- O7 Sc3 Ta1 [P1]: ML-DFT (r2SCAN) heat of formation -3.6 eV per atom
- La1 Pt2 Sc1 Zn2 [P-3m1], (0001) face: ML-DFT (r2SCAN) surface formation energy 1.2 J m⁻²
- As1 Ni1 Zn1 [F-43m]: ML-DFT (r2SCAN) free-carrier plasma frequency 6.5 eV
- B1 Li1 Mg1 O8 P2 [Cc], (0 1 0) face: ML-DFT (r2SCAN) ionization potential (IP) 7.3 eV
- Mg1 N2 Ti1 [P3m1], (02-21) face: ML-DFT (PBEsol) surface formation energy 1.5 J m⁻²
- Co1 F6 Pt1 [R-3], (10-11) face, from the bulk band edges: ML-hybrid DFT (HSE06) ionization potential (IP) 9.3 eV
- amorphous Si42Se30Al28 oxide: ML-DFT (r2SCAN) (remark: a learned potential made the glass) predicted electronic gap counting tail states 3.7 eV
- Ca-terminated CaSnO₃(010) (orthorhombic perovskite structure) with an Au(001) overlayer: ML-r²SCAN+rVV10 with HSE06 band edges Schottky barrier height for electrons 1.5 eV